Machine-learning estimates, not calculations

{"compound": "monoclinic HfO2", "system": "P at a site normally held by Hf as a nearest neighbour of the Ni-on-Hf substitution", "method": "surrogate HSE06", "remark": "shallow levels aren't counted", "-3/-4 ionization level above the VBM [eV]": 5.21}
{"compound": "CuAu-I ordered InGaAs2", "space_group": "P-4m2", "system": "nearest-neighbour configuration of La occupying one Ga site and one Li atom in an interstitial position, an ordered alloy", "method": "ML-HSE06", "Fermi-level-dependent binding energy at mid-gap [eV]": 0.16}